Machine-learning estimates, not calculations

At the ML-predicted HSE06 hybrid DFT level, Mn on Zr's site next to interstitial Co in monoclinic ZrO2 (P21/c) shows an E_bind (> 0 is attractive) for Mn_Zr[0] + Coᵢ[2+] ⇌ (Mn_Zr-Coᵢ)[2+] of 0.67 eV. According to ML-predicted HSE06 hybrid DFT, a Sc-on-Al substitution complexed with a Br-on-N substitution in wurtzite aluminum nitride has an E_bind (> 0 is attractive) for Br_N[+] + Sc_Al[0] ⇌ (Br_N-Sc_Al)[+] of 0.47 eV. According to ML-predicted HSE06 hybrid DFT, a F interstitial defect complexed with a F-on-Se substitution in zinc-blende ZnSe (F4̄3m) has an E_bind (> 0 is attractive) for Fermi level in the middle of the gap of 1.26 eV. According to ML-estimated HSE06 hybrid DFT, a Ta-on-Al substitution complexed with a F-on-O substitution in corundum (alumina) has an E_bind (> 0 is attractive) for Fermi level at the conduction band minimum of 2.53 eV. At the surrogate HSE06 hybrid DFT level, Li on C's site next to N on C's site in C (Fd-3m) shows an E_bind (> 0 is attractive) for Li_C[0] + N_C[+] ⇌ (Li_C-N_C)[+] of 3.06 eV. According to estimated HSE06 hybrid DFT, a Ti-on-B substitution complexed with a Cl-on-N substitution in h-boron nitride has an E_bind (> 0 is attractive) for Cl_N[0] + Ti_B[0] ⇌ (Cl_N-Ti_B)[0] of 2.02 eV. At the ML-estimated HSE06 hybrid DFT level, a Ge vacancy complexed with a Be-on-Ge substitution in rutile germanium dioxide shows an E_bind (> 0 is attractive) for Be_Ge[2-] + V_Ge[4-] ⇌ (Be_Ge-V_Ge)[6-] of -2.17 eV. At the ML-predicted HSE06 hybrid DFT level, B on Ga's site next to Mg on In's site in CuAu-I ordered InGaAs2 (P-4m2) (an ordered alloy) shows an E_bind (> 0 is attractive) for B_Ga[0] + Mg_In[-] ⇌ (B_Ga-Mg_In)[-] of 0 eV. According to estimated HSE06 hybrid DFT, a Sc-on-Ga substitution complexed with an As-on-O substitution in IGZO (P2/m) (alloy with ordered site occupancy) has an E_bind (> 0 is attractive) for As_O[-] + Sc_Ga[0] ⇌ (As_O-Sc_Ga)[-] of -0.11 eV. According to ML-predicted HSE06 hybrid DFT, a Si-on-P substitution complexed with a Ca-on-In substitution in zinc-blende indium phosphide has an E_bind (> 0 is attractive) for neutral pair from neutral constituents of 0.16 eV. At the estimated HSE06 hybrid DFT level, a Cu interstitial defect complexed with a Nb-on-Hf substitution in monoclinic hafnium oxide shows an E_bind (> 0 is attractive) for Fermi level in the middle of the gap of 0 eV. At the ML-predicted HSE06 hybrid DFT level, a N-on-O substitution complexed with a Lu-on-Si substitution in alpha-quartz silica (P3₂21) shows an E_bind (> 0 is attractive) for Lu_Si[+] + N_O[+] + h⁺ ⇌ (Lu_Si-N_O)[3+] of 3.38 eV. At the ML-predicted HSE06 hybrid DFT level, Na on Sc's site next to interstitial Cl in cubic Sc2O3 (Ia-3) shows an E_bind (> 0 is attractive) for Na_Sc[2-] + Clᵢ[+] ⇌ (Na_Sc-Clᵢ)[-] of 1.22 eV. According to estimated HSE06 hybrid DFT, a Ca-on-Ga substitution complexed with a C-on-Ga substitution in wurtzite gallium nitride (P6₃mc) has an E_bind (> 0 is attractive) for neutral pair from neutral constituents of 3.88 eV. At the ML-estimated HSE06 hybrid DFT level, a Zr vacancy complexed with a Br-on-O substitution in zircon-type ZrSiO₄ shows an E_bind (> 0 is attractive) for Br_O[+] + V_Zr[-] ⇌ (Br_O-V_Zr)[0] of 3.48 eV. At the estimated HSE06 hybrid DFT level, a Ni-on-Sr substitution complexed with a Fe-on-Ti substitution in tetragonal strontium titanate (I4/mcm) shows an E_bind (> 0 is attractive) for Fermi level at the conduction band minimum of 0 eV. At the ML-estimated HSE06 hybrid DFT level, a Ti-on-La substitution complexed with a P-on-O substitution in A-type lanthanum oxide shows an E_bind (> 0 is attractive) for Fermi level at the conduction band minimum of 0.72 eV. At the surrogate HSE06 hybrid DFT level, a vanadium interstitial defect complexed with a substitutional C impurity in c-silicon shows an E_bind (> 0 is attractive) for C_Si[0] + vanadiumᵢ[2+] ⇌ (C_Si-vanadiumᵢ)[2+] of -0.03 eV. At the surrogate HSE06 hybrid DFT level, Ca on Ga's site next to a vacancy of P in zinc-blende GaP (F-43m) shows an E_bind (> 0 is attractive) for Ca_Ga[-] + V_P[0] ⇌ (Ca_Ga-V_P)[-] of 1.17 eV. At the ML-estimated HSE06 hybrid DFT level, Mo on Al's site next to Si on Al's site in zinc-blende AlAs (F-43m) shows an E_bind (> 0 is attractive) for Mo_Al[-] + Si_Al[+] ⇌ (Mo_Al-Si_Al)[0] of 0.44 eV. At the ML-predicted HSE06 hybrid DFT level, a Na interstitial defect complexed with an O-on-S substitution in 2H-tungsten disulfide (P6₃/mmc) shows an E_bind (> 0 is attractive) for neutral pair from neutral constituents of 0.06 eV. At the ML-estimated HSE06 hybrid DFT level, P on Ga's site next to Si on Ga's site in zinc-blende GaSb (F-43m) shows an E_bind (> 0 is attractive) for Fermi level at the conduction band minimum of 0.18 eV. At the ML-estimated HSE06 hybrid DFT level, a H interstitial defect complexed with a C-on-Ga substitution in zinc-blende gallium arsenide shows an E_bind (> 0 is attractive) for C_Ga[+] + Hᵢ[-] ⇌ (C_Ga-Hᵢ)[0] of 2.06 eV. According to ML-predicted HSE06 hybrid DFT, interstitial H next to interstitial vanadium (V, which isn't a vacancy) in Cu2O (Pn-3m) has an E_bind (> 0 is attractive) for Fermi level at the valence band maximum of -0.2 eV.